Neural-network predictions

According to ML-DFT (r2SCAN), V2Mg3Te3O14 in C2/m (evaluated at temperature T = 300 K) has an isotopically pure lattice thermal conductivity of 2.67 W/m-K. At the ML-hybrid DFT (HSE06) level, BaCu6F12 in R-3 shows an estimated energy band gap of 0.00 eV. According to ML-r2SCAN with HSE06's shift, amorphous Ge16Sb10Se74 (remark: a learned potential made the glass; this method failed a lab check) has an estimated Eg (Tauc) of 1.60 eV. At the ML-r2SCAN+rVV10 with HSE06 band edges level, a cubic GaSb (100)/cubic AlP (110) heterostructure shows a VBM of GaSb relative to AlP of 1.54 eV. At the ML-DFT (r2SCAN) level, crystalline Mo3TaC4 on amorphous Al2O3 (remark: a learned potential made the glass) shows an unrelaxed W_sep of 1.02 J/m². According to ML-DFT (r2SCAN), OsLi5O5 in C2/m has a ΔHf of -1.86 eV per atom. At the ML-hybrid DFT (HSE06) level, rubidium incorporated on the oxygen sublattice (Rb_O) in baghdadite (ZrCa3Si2O9) (remark: further charges may be stable) shows a trap level Et − Ev (-1/0) of 5.42 eV. According to ML-DFT (r2SCAN), Al3La2 in Cmce has a Drude plasma energy ħΩ_p of 2.55 eV. At the ML-HSE06 with spin–orbit coupling level, In0.9375Al0.0625As0.125P0.875/Al0.4375Ga0.5625As0.125Sb0.875 (substrate: In0.375Al0.625As(001)) (remark: this method failed a lab check) shows a CBM of Al0.4375Ga0.5625As0.125Sb0.875 relative to In0.9375Al0.0625As0.125P0.875 of 0.56 eV. At the ML model of a dielectric-dependent hybrid with spin–orbit coupling level, AgNb0.5Sb0.5O3/CaZrO3 (substrate: KTaO3(001)) (remark: this method failed a lab check) shows a CBM of CaZrO3 relative to AgNb0.5Sb0.5O3 of 2.27 eV. At the ML-r2SCAN+rVV10 level, a-Zn28.8La16.9O54.2 (remark: a learned potential made the glass) shows a Young's modulus of 79 GPa. According to ML-r2SCAN with HSE06 band edges, a hydrogen interstitial (H_i) in InCuCS4 in I-4 (at the allowed chemical potentials that minimize its formation energy) (remark: further charges may be stable) has an energy of defect formation with the Fermi level at the gap centre of 1.58 eV. At the ML-r2SCAN+U level, W2ZnSb2O12 in P1 shows a valence-band hole effective mass of 4.4 mₑ. At the ML-DFT (r2SCAN) level, amorphous Ga52Ta48 oxide (remark: a learned potential made the glass) shows an ε(0) of 13.4. According to ML-DFT (r2SCAN), the In2PdBa (001) surface in Cmcm has a work function Φ of 3.65 eV. At the ML-r2SCAN+rVV10 level, the Sn3Ce2Te6 (11-1) surface in C2/m shows a surface formation energy of 0.39 J/m². According to ML-DFT (r2SCAN), La3SnS2 in Pmma has a G-modulus of 36.5 GPa. At the ML-DFT (r2SCAN) level, RaO2 in P2/c shows an ε∞ of 3.41. At the ML-DFT (PBEsol) level, the Al16Pt7Zr6 (211) surface in Fm-3m shows a surface formation energy of 1.98 J/m². According to ML-DFT (PBEsol), Au2Pd2Co in I4/mmm has an estimated energy band gap of 0.00 eV. According to ML-r2SCAN+rVV10, Fm-3m Pt(111) on Pnnm PtO2(010) (remark: this method failed a lab check) has a work of separation W_sep of 2.50 J/m². According to ML-DFT (r2SCAN), WNiSi metallic glass (atomic ratio W:Ni:Si = 64:25:11) (remark: a learned potential made the glass; the modulus is about 15% above a fully relaxed glass's) has a Young's modulus of 213 GPa. At the ML-r2SCAN+rVV10 level, the InLa3Te6 (011) surface in P21212 shows a surface formation energy of 0.60 J/m². At the ML-DFT (r2SCAN) level, Pd8Nb2Ti5Hf5 in Pma2 shows a ΔHf of -0.49 eV per atom.